Estimated by a model fitted to DFT

According to estimated r2SCAN+rVV10, R-3m Ti5Al2C3(0001) on I4/mcm Ni2B(101) has a work of separation of 5 J/m².
At the estimated r2SCAN+rVV10 level, the hexagonal Sc$_5$Ge$_3$(10$\bar{1}$0)/cubic BaMoO$_3$(110) interface shows a work of separation of 2.9 J/m².
At the estimated r2SCAN+rVV10 level, Pnma ZrPtGe(100) on P63/mmc Hf(0001) shows a work of separation of 3.9 J/m².
At the estimated r2SCAN+rVV10 level, the face-centered cubic Pd(100)/cubic YbHg(110) interface shows a work of separation of 3.5 J/m².
According to estimated r2SCAN+rVV10, the cubic ZnTe(110)/spinel ZnRh$_2$O$_4$(110) interface has a work of separation of 1.6 J/m².
At the estimated r2SCAN+rVV10 level, the anti-ThCr2Si2-type La$_2$BiO$_2$(101)/FeB-type TiB(101) interface shows a work of separation of 2.6 J/m².
At the estimated r2SCAN+rVV10 level, the face-centered cubic Pt(111)/monoclinic Ba$_2$TiO$_4$(001) interface (remark: this method failed a lab check: work of separation) shows a work of separation of 1 J/m².
At the estimated r2SCAN+rVV10 level, Pm-3n Nb3Te(100) on P42/n Hf3Ge(110) shows a work of separation of 4.1 J/m².
At the estimated r2SCAN+rVV10 level, R-3m Sr2NBr(10-14) on R-3m KSmS2(10-14) shows a work of separation of 1.2 J/m².
According to estimated r2SCAN+rVV10, the hexagonal SrPd$_5$(0001)/hexagonal Mg(10$\bar{1}$0) interface has a work of separation of 3.9 J/m².
At the estimated r2SCAN+rVV10 level, the hexagonal close-packed Os(0001)/tetragonal TlInTe$_2$(100) interface (remark: this method failed a lab check: work of separation) shows a work of separation of 1.9 J/m².
At the estimated r2SCAN+rVV10 level, P63/mmc CuS(0001) on F-43m BP(111)B (remark: this method failed a lab check: work of separation) shows a work of separation of 1.6 J/m².